Surrogate-model predictions

ZrHfO₄ (Pc, monoclinic), complex formed by Zr-site P and a Hf interstitial, an ordered alloy by ML-HSE06 (remark: shallow levels aren't counted) => (0/−) charge transition level above the VBM 4.5 eV
ZnGaInO₄ (P2/m, monoclinic), complex formed by In-site Ti and In-site W, an ordered alloy by ML-HSE06 (remark: shallow levels aren't counted) => (4+/3+) charge transition level above the VBM 1.87 eV
cubic Sc₂O₃ (Ia3̄, cubic), complex formed by O-site N and O-site S by estimated HSE06 (remark: shallow levels aren't counted) => (5+/3+) charge transition level above the VBM 1.08 eV
bixbyite In2O3 (Ia-3), C on O's site next to S on O's site by ML-HSE06 (remark: shallow levels aren't counted) => (8+/6+) charge transition level above the VBM 0.38 eV
rutile TiO₂ (P4₂/mnm, tetragonal), complex formed by O-site As and a Ti vacancy defect by surrogate HSE06 (remark: shallow levels aren't counted) => (+/−) charge transition level above the VBM 2.25 eV
m-ZrO₂, complex formed by Zr-site Al and Zr-site Ta by ML-estimated HSE06 (remark: shallow levels aren't counted) => (+/0) charge transition level above the VBM 0.71 eV
2H-MoS₂ (P6₃/mmc, hexagonal), complex formed by a S vacancy defect and the Cr interstitial by ML-predicted HSE06 (remark: shallow levels aren't counted) => (+/0) charge transition level above the VBM 0.22 eV
HfO₂ (Pca2₁, orthorhombic), complex formed by Hf-site Nb and the Li interstitial by estimated HSE06 (remark: shallow levels aren't counted) => (2−/3−) charge transition level above the VBM 5.49 eV